1. Na2PS3Se [Cc]: ML-r²SCAN+rVV10 effective mass of holes 2.6 m_0
2. Cl6Mg2RbTl [P1]: ML-r²SCAN+rVV10 effective mass of holes 3.1 m_0